ML-r²SCAN+rVV10 predicts that the KC3H3O3 homobilayer (remark: this method failed a lab check) has a work of separation of 0.22 J/m2.
ML-r²SCAN+rVV10 predicts that bilayer GaGeTe (remark: this method failed a lab check) has a work of separation of 0.25 J/m2.
ML-r²SCAN+rVV10 gives bilayer Ta3IrS8 (remark: this method failed a lab check) a work of separation of 0.34 J/m2.
ML-r²SCAN+rVV10 gives the PdSeS homobilayer (remark: this method failed a lab check) a work of separation of 0.41 J/m2.